ML-r2SCAN+rVV10 gives Fe22Te61S17 glass (remark: a learned potential made the glass) a mass density (ρ) of 5.30 g/cm3.
ML-r2SCAN+rVV10 predicts that silicon aluminum oxynitride glass (Si0.9Al0.1O0.583N0.911) (remark: a learned potential made the glass) has a mass density (ρ) of 2.86 g/cm3.
ML-r2SCAN+rVV10 gives Ta0.42Si0.31Lu0.27O2.08 glass (remark: a learned potential made the glass) a mass density (ρ) of 6.42 g/cm3.
ML-r2SCAN+rVV10 gives amorphous Ge16Te38Se46 (remark: a learned potential made the glass) a mass density (ρ) of 4.83 g/cm3.
ML-DFT-r2SCAN predicts that glassy Ni0.54B0.23Co0.23 (remark: a learned potential made the glass) has a mass density (ρ) of 8.33 g/cm3.
ML-r2SCAN+rVV10 gives amorphous Al82Si18 oxynitride with 20% N (remark: a learned potential made the glass) a mass density (ρ) of 3.05 g/cm3.
ML-r2SCAN+rVV10 predicts that amorphous Si91Zn9 oxide (remark: a learned potential made the glass) has a mass density (ρ) of 2.37 g/cm3.
ML-r2SCAN+rVV10 predicts that GeZrOx glass (Ge:Zr = 90:10) (remark: a learned potential made the glass) has a mass density (ρ) of 3.76 g/cm3.